Estimates from a network trained on simulations for possibly hypothetical materials (not calculations)

- orthorhombic AlBiTe2Br2 in Pnnm, orthorhombic: ML-r2SCAN+rVV10 formation energy -0.72 eV per atom
- monoclinic NaBaBS3 in C2/m, monoclinic: ML-r2SCAN+rVV10 formation energy -1.48 eV per atom
- F16H21N3 in Cmc21: ML-r2SCAN+rVV10 formation energy -1.40 eV per atom
- C28H32Br2MnN8O2 in P-1: ML-r2SCAN+rVV10 formation energy -0.15 eV per atom
- orthorhombic Rb8Ta7VTe8O48 in Imma, orthorhombic: ML-DFT-HSE06 formation energy -1.93 eV per atom
- Fe4Zn9 in P1: ML-DFT-r2SCAN formation energy 0.00 eV per atom
- Ba6Ra21InGaCo6Te6 in P-1: ML-r2SCAN+rVV10 formation energy -0.49 eV per atom
- tetragonal Sc6GaSb4Te5S2 in I-4m2, tetragonal: ML-r2SCAN+rVV10 formation energy -1.25 eV per atom
- tetragonal Hf4GeP in P4/mcc, tetragonal: ML-r2SCAN+rVV10 formation energy -0.93 eV per atom
- rhombohedral NaY2AgSe3S in R3, rhombohedral: ML-DFT-r2SCAN formation energy -1.73 eV per atom
- Ba5La19Bi3S29 in P1: ML-DFT-r2SCAN formation energy -2.33 eV per atom
- Au3Sn5P6 in I-43m: ML-r2SCAN+rVV10 formation energy -0.06 eV per atom